Ag8GaTm7Te16 (I-4) by ML-HSEsol → formation energy from the elements -0.93 eV/atom
GaN(000-1)/LaRh3 interface by ML-r²SCAN → interfacial energy 0.93 J/m²
Ge22H12S (No. 4) by ML-r²SCAN+rVV10 → effective mass of electrons 0.35 mₑ
SrTi(OH)6 (P21/c) by ML-r²SCAN (remark: without LO-TO splitting) → maximum zone-center phonon frequency (no LO-TO splitting) 3775 1/cm
ScKH2As2O8 (No. 14) by ML-r²SCAN → m_h 12.7 mₑ
Th2SiO6 (No. 72), (1 0 0) surface plane by ML-r²SCAN+rVV10 → ionization potential 6.45 eV
TeBi2Nb2O9 (Cmc21) by ML-r²SCAN (remark: without LO-TO splitting) → maximum zone-center phonon frequency (no LO-TO splitting) 898 1/cm
PtLiAsS2 (No. 4) by ML-GW (G0W0@r²SCAN) → predicted energy band gap 2.13 eV
amorphous Mg0.38Nb0.34La0.28O1.65 by ML-r²SCAN with HSE06's shift (remark: a learned potential made the glass; this method failed a lab check) → predicted E_Tauc 4.63 eV
orthorhombic Ir3Si4(100)/hexagonal AlN(10-10) by ML-r²SCAN+rVV10 (remark: this method failed a lab check) → work of separation per unit area 2.71 J/m²
GaAs/Al0.25Ga0.75As0.4375P0.5625 on Al0.125Ga0.875As0.75Sb0.25(001) by ML-HSE06 + SOC (remark: this method failed a lab check) → conduction band lineup (Al0.25Ga0.75As0.4375P0.5625 measured from GaAs) 0.25 eV
amorphous Fe45Zr41Si14 oxynitride with 28% N by ML-r²SCAN with HSE06's shift (remark: a learned potential made the glass; this method failed a lab check) → predicted E_Tauc 3.44 eV
GaAs0.875P0.125/GaAs heterojunction, (110) orientation, at the in-plane lattice constant of Ge by ML-HSE06 + SOC (remark: this method failed a lab check) → conduction band lineup (GaAs measured from GaAs0.875P0.125) -0.04 eV
HfNa2Si2O7 (No. 2), substitutional magnesium on the hafnium site by ML-r²SCAN with HSE06 band edges (remark: further charges may be stable) → E(+/0) - E_VBM 1.00 eV
cubic BaSnO3(110)/monoclinic As2Se3(010), coincidence cell 2 by ML-r²SCAN+rVV10 (remark: this method failed a lab check) → work of separation per unit area 0.54 J/m²
ReY/a-Al2O3 interface by ML-r²SCAN (remark: a learned potential made the glass; this method failed a lab check) → metal gate effective work function 3.34 eV
InRb5Se4 (No. 59) by ML-r²SCAN → electronic contribution to the dielectric constant from r2SCAN 3.47
SiO2/HfO2 (amorphous, oxide dipole layer with Mg/W = 75/25) by ML-r²SCAN (remark: a learned potential made the glass; this method failed a lab check; the HfO2 is largely crystalline) → ΔV_th -0.258 V
CdSbAs (No. 5), cadmium antisite on the antimony site by ML-r²SCAN with HSE06 band edges (remark: further charges may be stable) → E(0/-) - E_VBM 0.42 eV
TiLi3Ba2SiP11 (No. 21) by ML-r²SCAN → rigidity modulus 26.1 GPa
monolayer SnS supported on AuIn2(111) by ML-r²SCAN+rVV10 → unrelaxed work of separation W_sep 0.59 J/m²
LaLiO2 (No. 14) by ML-r²SCAN+rVV10 → effective mass of electrons 1.91 mₑ
PbSnO3/K0.5Ag0.5NbO3 on K0.5Ag0.5NbO3(001) by an ML model of a dielectric-dependent hybrid + SOC (remark: this method failed a lab check) → conduction band lineup (K0.5Ag0.5NbO3 measured from PbSnO3) -0.62 eV
bilayer FePTe3 by ML-r²SCAN+rVV10 (remark: this method failed a lab check) → separation energy per unit area 0.315 J/m²
AlY4Se2 (No. 166) by ML-r²SCAN → B_0 61 GPa
SnBeAs2 (No. 122), substitutional aluminum on the tin site by ML-r²SCAN with HSE06 band edges (remark: further charges may be stable) → E(0/-) - E_VBM 0.02 eV
SnLa2CaO6 (No. 148), (0001) surface plane by ML-r²SCAN+rVV10 → ionization potential 3.93 eV
V2ZrZnO8 (No. 119), substitutional lithium on the zinc site, in the growth that favours it most by ML-r²SCAN with HSE06 band edges (remark: further charges may be stable) → defect formation energy E^f for a mid-gap Fermi level 0.81 eV
NaTa0.25Sb0.75O3/LaAlO3 heterojunction, (001) orientation, at the in-plane lattice constant of Ba0.5Sr0.5HfO3 by an ML model of a dielectric-dependent hybrid + SOC (remark: this method failed a lab check) → valence band lineup (NaTa0.25Sb0.75O3 measured from LaAlO3) -0.40 eV
TiN(001) on LaGaO3(100) (orthorhombic perovskite structure) by ML-r²SCAN+rVV10 with HSE06 band edges → n-type Schottky barrier 1.27 eV
SnGaNi (No. 216), (1 0 0) surface plane by ML-r²SCAN → surface energy σ 1.27 J/m²
amorphous Si0.82Al0.18OxNy (N/(N+O) = 0.41) by ML-r²SCAN+rVV10 (remark: a learned potential made the glass) → ΔE_f -2.12 eV/atom